Approximate values from a learned model for known or invented materials (not calculations):

Y16Ge4As7PO4 (#8) was studied in ML-HSE06, where its estimated Eg equals 0.0 eV.

Within ML-DD-RSH-CAM, Tl-site Pb (Pb_Tl) in AlTlHg2S4 (#82) (remark: further charges may be stable) is found to have an ε(+1/0) − Ev of 2.0 eV.

PdCu7Ga48Zn16 (#146) was studied in ML-r²SCAN, where its bulk modulus equals 78 GPa.

Within ML-r²SCAN, AuOsNb2 (#139) is found to have a plasma energy of 6.2 eV.